Crystal & Space group & Method & Net magnetic moment [μB/atom] \\
\hline
RbZn$_2$In$_3$ & No. 164 & ML-r2SCAN meta-GGA & 0.000 \\
Na$_7$O$_2$ & No. 166 & ML-r2SCAN meta-GGA & 0.000 \\
ZrCa$_2$NiN$_2$ & No. 47 & ML-r2SCAN meta-GGA & 0.000 \\
BaScSe & No. 10 & ML-DFT (PBEsol) & 0.001 \\
ScFeRuSi & No. 129 & ML-r2SCAN meta-GGA & 0.016 \\
Ca8Al2InGe7 & P2 & ML-r2SCAN meta-GGA & 0.000 \\
Ba$_8$P$_5$Br & No. 82 & ML-r2SCAN+rVV10 & 0.000 \\
Sc$_2$TaGe$_2$ & No. 71 & ML-r2SCAN meta-GGA & 0.000 \\
Al$_2$HTe$_2$F & No. 15 & ML-r2SCAN meta-GGA & 0.000 \\
Ba$_2$O(O$_2$) & No. 141 & ML-HSE06 hybrid DFT & 0.000 \\
BPO$_3$ & No. 221 & ML-HSE06 hybrid DFT & 0.000 \\
ordered Cs$_{0.75}$Rb$_{0.25}$F & No. 225 & ML-DFT (PBEsol) & 0.000 \\
RbIn$_3$S$_5$ & No. 155 & ML-r2SCAN+rVV10 & 0.000 \\
Zn$_2$PtAl & No. 139 & ML-r2SCAN meta-GGA & 0.000 \\
MgSc2S4 & C2/m & ML-r2SCAN meta-GGA & 0.000 \\
Mg3Zr4Sc2TaRe3 & R-3m & ML-r2SCAN meta-GGA & 0.000 \\